| formula | symmetry | functional | elastic tensor component C11 [GPa] |
|---|---|---|---|
| Mg3PrGa2In3 | No. 189 | ML-r²SCAN | 87 |
| Y2AgPd3Mg4 | No. 115 | ML-r²SCAN | 89 |
| Ca2Ti2Al2As3P3O24 | No. 1 | ML-r2SCAN+U | 158 |
| PaPt5 | No. 216 | ML-r²SCAN | 358 |
| Fe6GaAg | No. 123 | ML-r²SCAN | 187 |
| ordered MgGa0.2In0.8 | No. 123 | ML-r²SCAN | 68 |
| ordered Sc0.125Ga0.875N | No. 8 | ML-r²SCAN | 326 |
| Mg2Ru2Si | No. 15 | ML-r²SCAN | 199 |